Estimated by a model fitted to DFT

{"formula": "monoclinic HfO2", "case": "Be occupying one Hf site immediately neighbouring Li at an interstitial site", "xc": "estimated HSE06", "remark": "shallow levels aren't counted", "+2/+1 level, VBM-referenced [eV]": 0.4}
{"formula": "4H-SiC", "case": "complex of Mg substituting for Si and an extra, interstitial N atom", "xc": "surrogate HSE06", "remark": "shallow levels aren't counted", "transition level above valence band (+1/0) [eV]": 0.57}